# Output of a DFT surrogate for materials that may not exist

Crystal & Space group & Theory & Highest spin moment in any atom-centred sphere [Bohr magnetons] \\
\hline
C3H3MnLiCa6 & P213 & ML-r2SCAN+U+rVV10 & 2.77 \\